## BaZnAsF in P4/nmm, No. 129, at T = 300 K
ML-r²SCAN results
lattice thermal conductivity without isotope scattering: 4.2 W m⁻¹ K⁻¹

## LiZn2AlTe4 in I-42m, No. 121
ML-r²SCAN results
Tr(κ_L)/3 of the isotopically pure material at 300 K (BTE, r2SCAN functional): 9.9 W m⁻¹ K⁻¹

## AgBe2InSe4 in I-42m, No. 121
ML-r²SCAN results
Tr(κ_L)/3 of the isotopically pure material at 300 K (BTE, r2SCAN functional): 4.4 W m⁻¹ K⁻¹

## SnMo2O8 in C2/m, No. 12, at T = 300 K
ML-r²SCAN results
lattice thermal conductivity without isotope scattering: 4.2 W m⁻¹ K⁻¹

## Cu2Mn2WTe6 in P-421m, No. 113
ML-r2SCAN+rVV10 results
Tr(κ_L)/3 of the isotopically pure material at 300 K (BTE, r2SCAN functional): 2.23 W m⁻¹ K⁻¹

## Na7LuAl7BiO18 in R-3m, No. 166
ML-r²SCAN results
Tr(κ_L)/3 of the isotopically pure material at 300 K (BTE, r2SCAN functional): 7.7 W m⁻¹ K⁻¹

## ZnCdSeS in P21, No. 4, at T = 300 K
ML-r²SCAN results
lattice thermal conductivity without isotope scattering: 6.8 W m⁻¹ K⁻¹

## ThZr5Ge2O16 in P-42m, No. 111, temperature: 300
ML-r²SCAN results
Tr(κ_L)/3 of the isotopically pure material at 300 K (BTE, r2SCAN functional): 2.75 W m⁻¹ K⁻¹